Properties predicted by machine learning for possibly hypothetical materials (not simulated directly)

[ML-DFT-r2SCAN] Ba2SnN2 in Cmce: universal anisotropy index A^U = 0.43
[ML-r²SCAN+rVV10 with HSE06 band edges] Pd3B (001) contact to SiC2N4 (110) (remark: this method failed a lab check): hole Schottky barrier = 2.44 eV
[ML-r²SCAN with HSE06 band edges] rhombohedral ordered Mg0.5Zn0.5O in R-3m, Cl-for-O substitution (remark: further charges may be stable): donor ionization energy (1+/0) = 0.00 eV
[ML-r²SCAN + spin-orbit coupling] La8Th4Se5S15 in P-4m2: linear spin-splitting coefficient for holes = 0.0470 eV Å
[ML-DFT-r2SCAN] hexagonal Y3RhGa3Sn2 in P-62m: speed of sound (transverse waves) = 2.65 km s⁻¹
[ML-DFT-r2SCAN] triclinic CsC4O3Br2H4I in P-1: summed IR intensity ΣI_IR = 7986 km/mol
[ML-DFT-r2SCAN] monoclinic Na2Cu4IrWO8 in P2_1/c: universal anisotropy index A^U = 3.3
[ML-r²SCAN+rVV10 and r²SCAN] tetragonal Cs2PdSe8 in I4_1/acd: h⁺ polaron eff. mass = 3.10 m_0